{"compound": "Rh₃Fe", "space_group": "Pm-3m", "method": "ML-DFT (PBEsol)", "electrical resistivity at 300 K [micro-ohm cm]": 15.5}